- As2 O8 Sn3 in P1̄: ML-r²SCAN electron effective mass 1.04 electron masses
- Ba1 Mn1 P2 S8 in P3̄: ML-r²SCAN electron effective mass 2.66 electron masses
- Ga1 La1 N2 in Pbca: ML-r²SCAN electron effective mass 1.24 electron masses
- Al2 I3 P1 in I4̄2d: ML-r²SCAN electron effective mass 0.52 electron masses
- Sr(NO3)2·2H2O in P21/c: ML-r2SCAN+rVV10 electron effective mass 8.8 electron masses
- C₈H₈Cl₆N₂O₄Se₂ in Cc: ML-r2SCAN+rVV10 electron effective mass 4.3 electron masses
- Au1 B2 F12 in P1̄: ML-r2SCAN+rVV10 electron effective mass 19.5 electron masses
- Rb2GdYS4 in P-3m1: ML-r2SCAN+rVV10 electron effective mass 0.65 electron masses
- F1 Ge5 H5 O4 in P1̄: ML-r2SCAN+rVV10 electron effective mass 1.19 electron masses
- C₃₂H₂₄P₄Tc₈O₁₀Zn in P1̄: ML-r2SCAN+rVV10 electron effective mass 11.3 electron masses
- Ga3O3N in R-3m: ML-HSE06 with spin-orbit coupling where it matters, over all directions electron effective mass 0.246 electron masses
- Au1 Sb1 Se3 Tb1 in P1̄: ML-r2SCAN+rVV10 electron effective mass 0.39 electron masses
- GaF2 in Pnna: ML-r²SCAN electron effective mass 0.81 electron masses
- Hf3O5 in P21: ML-r2SCAN+U electron effective mass 1.81 electron masses
- Na3TeO3N in Pmn21: ML-r²SCAN electron effective mass 0.58 electron masses
- Cl1 H6 N3 O2 S4 Se8 in P1̄: ML-r2SCAN+rVV10 electron effective mass 2.04 electron masses